Values estimated by a neural network (not first-principles results)

## tetragonal TaBO4(100)/rhombohedral RbLuO2(0001)
ML-r2SCAN+rVV10 results
remark: this method failed a lab check
interface separation energy: 0.39 J/m2

## Cmcm NbB(010) on P21/c La2Si2O7(011)
ML-r2SCAN+rVV10 results
remark: this method failed a lab check
interface separation energy: 1.32 J/m2

## orthorhombic LaRh(010)/tetragonal MnAl(001)
ML-r2SCAN+rVV10 results
remark: this method failed a lab check
interface separation energy: 2.32 J/m2

## trigonal Co2AlSi2(01-11)/cubic ZnS(110)
ML-r2SCAN+rVV10 results
remark: this method failed a lab check
interface separation energy: 0.93 J/m2

## cubic Cu3VS4(110)/tetragonal Si3Ge(112) [diamond structure (110)]
ML-r2SCAN+rVV10 results
remark: this method failed a lab check
interface separation energy: 1.24 J/m2

## cubic ZrN(100)/cubic ZrRh3(110)
ML-r2SCAN+rVV10 results
remark: this method failed a lab check
interface separation energy: 3.43 J/m2

## rhombohedral Ba3V2O8(0001)/cubic Si(111), fit 2
ML-r2SCAN+rVV10 results
remark: this method failed a lab check
interface separation energy: 0.34 J/m2

## tetragonal TaTe4(100)/rhombohedral RbNdO2(0001)
ML-r2SCAN+rVV10 results
remark: this method failed a lab check
interface separation energy: 0.40 J/m2

## tetragonal W5Si3(110)/cubic ZrO2(110)
ML-r2SCAN+rVV10 results
remark: this method failed a lab check
interface separation energy: 2.11 J/m2

## I41md NbAs(001) on P6/mmm NdGa2(10-11)
ML-r2SCAN+rVV10 results
remark: this method failed a lab check
interface separation energy: 3.14 J/m2

## hexagonal YSF(0001)/monoclinic HfZrO4(001) [ferroelectric hafnia (100)]
ML-r2SCAN+rVV10 results
remark: this method failed a lab check
interface separation energy: 1.52 J/m2

## cubic Ag(111)/cubic BaMoO3(100)
ML-r2SCAN+rVV10 results
remark: this method failed a lab check
interface separation energy: 1.22 J/m2

## hexagonal LiPd(0001)/SiO2(110) [I-42d]
ML-r2SCAN+rVV10 results
remark: this method failed a lab check
interface separation energy: 2.49 J/m2

## cubic BeSe(110)/tetragonal Ca4As2O(001)
ML-r2SCAN+rVV10 results
remark: this method failed a lab check
interface separation energy: 0.47 J/m2

## cubic Li(100)/cubic K2Te(110)
ML-r2SCAN+rVV10 results
remark: this method failed a lab check
interface separation energy: 0.38 J/m2

## P42/mnm MnO2(100) on P63/mmc MoSe2(0001)
ML-r2SCAN+rVV10 results
remark: this method failed a lab check
interface separation energy: 0.38 J/m2

## cubic C(100)/monoclinic Sb2AsS2(20-1)
ML-r2SCAN+rVV10 results
remark: this method failed a lab check
interface separation energy: 1.35 J/m2

## I4/mmm In(101) on Fd-3m Ca2Ta2O7(100)
ML-r2SCAN+rVV10 results
remark: this method failed a lab check
interface separation energy: 0.73 J/m2

## cubic Nb(100)/cubic PaN(100)
ML-r2SCAN+rVV10 results
remark: this method failed a lab check
interface separation energy: 3.32 J/m2

## rhombohedral Y6WO12(11-20)/cubic MgRh2O4(100)
ML-r2SCAN+rVV10 results
remark: this method failed a lab check
interface separation energy: 2.44 J/m2

## P3121 BeF2(10-10) on F-43m AlSb(110)
ML-r2SCAN+rVV10 results
remark: this method failed a lab check
interface separation energy: 0.81 J/m2

## orthorhombic NiSi(001)/hexagonal CdS(10-10), fit 3
ML-r2SCAN+rVV10 results
remark: this method failed a lab check
interface separation energy: 1.15 J/m2

## Fd-3m Bi2Ir2O7(111) on Pnma BiCuTe2(001)
ML-r2SCAN+rVV10 results
remark: this method failed a lab check
interface separation energy: 1.04 J/m2

## tetragonal LaOCl(001)/tetragonal Na3PaF8(001)
ML-r2SCAN+rVV10 results
remark: this method failed a lab check
interface separation energy: 0.33 J/m2

## hexagonal InGaO3(10-12)/cubic Ta(110), fit 4
ML-r2SCAN+rVV10 results
remark: this method failed a lab check
interface separation energy: 3.82 J/m2

## trigonal SrSb2O6(11-20)/cubic LaMg(111), fit 2
ML-r2SCAN+rVV10 results
remark: this method failed a lab check
interface separation energy: 4.46 J/m2

## rhombohedral CdCN2(01-12)/tetragonal SnO2(110)
ML-r2SCAN+rVV10 results
remark: this method failed a lab check
interface separation energy: 1.10 J/m2

## triclinic Ca2V2O7(101)/tetragonal Ba2ZrS4(001)
ML-r2SCAN+rVV10 results
remark: this method failed a lab check
interface separation energy: 0.69 J/m2

## Fm-3m Ir(100) on I4/mmm SrGa4(112)
ML-r2SCAN+rVV10 results
remark: this method failed a lab check
interface separation energy: 4.19 J/m2

## rhombohedral Ge4As2Te7(0001)/tetragonal CuGaSe2(110)
ML-r2SCAN+rVV10 results
remark: this method failed a lab check
interface separation energy: 0.28 J/m2

## hexagonal YCu5(10-10)/tetragonal PaAs2(001)
ML-r2SCAN+rVV10 results
remark: this method failed a lab check
interface separation energy: 2.20 J/m2

## tetragonal CaWO4(101)/hexagonal ZnO(10-10)
ML-r2SCAN+rVV10 results
remark: this method failed a lab check
interface separation energy: 1.01 J/m2